Machine-learning estimates, not calculations

## monoclinic HfO2, pair made of Al substituting for Hf and Be substituting for Hf (Al_Hf–Be_Hf)
ML-predicted HSE06 results
binding energy (positive if they attract) (Fermi level at mid-gap): -0.03 eV

## HfZrO4 (space group Pc), O on Hf's site next to a vacancy of Hf, an ordered alloy
ML-HSE06 results
remark: shallow levels aren't counted
transition level above valence band (-5/-6): 3.79 eV

## alpha-Al2O3 (space group R-3c), pair made of a Cu interstitial and a native O interstitial (Cu_i–O_i)
ML-predicted HSE06 results
binding energy (positive if they attract) (Cu_i(+2) + O_i(+1) → Cu_i–O_i(+3)): -0.05 eV

## cubic CdTe, pair made of Ag substituting for Cd and As substituting for Te (Ag_Cd–As_Te)
surrogate HSE06 results
binding energy (positive if they attract) (Ag_Cd(-1) + As_Te(-1) → Ag_Cd–As_Te(-2)): -0.35 eV

## diamond cubic Si, pair made of a vanadium interstitial and a vanadium interstitial
estimated HSE06 results
remark: shallow levels aren't counted
transition level above valence band (+1/0): 0.73 eV

## GaSb-I, pair made of Mn substituting for Ga and N substituting for Sb (Mn_Ga–N_Sb)
estimated HSE06 results
remark: shallow levels aren't counted
transition level above valence band (0/-1): 0.15 eV

## monoclinic GaInO4Zn (space group P2/m), pair made of Nb substituting for Ga and a native In interstitial (Nb_Ga–In_i), long-range-ordered alloy
ML-estimated HSE06 results
binding energy (positive if they attract) (Fermi level at mid-gap): -1.53 eV

## BN (space group F-43m), La migration by the vacancy mechanism, zinc-blende, on B's site, paired with a vacancy of B, charge -3
ML-predicted r²SCAN results
migration barrier: 4.02 eV